# Predictions of a model fitted to DFT for materials that may not exist (not simulated directly)

Calculations on Pd3Te2(010) [Cmcm]/SnO2(100) [P4_2/mnm], lattice match 2 with ML-r²SCAN+rVV10 with HSE06 band edges (remark: this method failed a lab check) yield an electron barrier of -0.3 eV.